A fitted model's guesses for possibly hypothetical materials:

crystal	space group	functional	bulk modulus [GPa]
TiFeMo3Rh25	I222, No. 23	ML-r²SCAN	271
Ca3Y2Sb4	Pna21, No. 33	ML-r2SCAN+rVV10	48
ZrIrCuTi	I-4m2, No. 119	ML-r²SCAN	174
Ba3Pd3Mg2	P6/mmm, No. 191	ML-r²SCAN	34
Cu6Zn3As4S12	P1, No. 1	ML-r²SCAN	71
Zr4C2Bi	R-3m, No. 166	ML-r²SCAN	129
CsPaP2	P-3m1, No. 164	ML-r2SCAN+rVV10	48
C12H12N4	C2/c	ML-r2SCAN+rVV10	12
MgSc5S6	C2/m, No. 12	ML-r²SCAN	100
CaYAuZn	F-43m, No. 216	ML-r²SCAN	63
GeBiAs2	R-3m, No. 166	ML-r2SCAN+rVV10	74
Hg2Cd3SeS4	Imm2, No. 44	ML-r²SCAN	58
Ru3NbMn4Co8Sb8	C2, No. 5	ML-r²SCAN	147
Na3Sc2SbTe3S3	C2/m, No. 12	ML-r2SCAN+rVV10	43
Hf5NbC4	C2/m	ML-r²SCAN	185
Er5Ca2Bi	P4/mmm, No. 123	ML-r2SCAN+rVV10	40
Sc8AlZn4Ga7	F-43m, No. 216	ML-r²SCAN	85
HfPt2Se	P-4m2, No. 115	ML-r2SCAN+D4	93
C13H9NO5	P-1, No. 2	ML-r2SCAN+rVV10	15
Ni6Co3S8	Imm2, No. 44	ML-r²SCAN	98
Sc4RhPd2Ga	R-3m, No. 166	ML-r²SCAN	118
Rh3As2	P-4m2	ML-r2SCAN+rVV10	193
Y6Al6Pd3Ru3C5	P4/mmm	ML-PBEsol	140
Sr6PtAg5	Cmmm, No. 65	ML-r²SCAN	35
LuSe2	P4/nmm, No. 129	ML-r²SCAN	81
BaSrLuTlO6	Pc, No. 7	ML-r²SCAN	116
Th2COTe	I-4m2, No. 119	ML-r²SCAN	90
Sr2Mg5Ag5	Pmmm, No. 47	ML-r2SCAN+rVV10	49
Pd5InAl2	Cmmm, No. 65	ML-r²SCAN	163
Cs3Hf2Fe4Ni6Se17	Cmce, No. 64	ML-r2SCAN+rVV10	28
Mg4HfZn5	P4/mmm, No. 123	ML-r²SCAN	68
Y6RhIr5	Cmmm, No. 65	ML-r²SCAN	137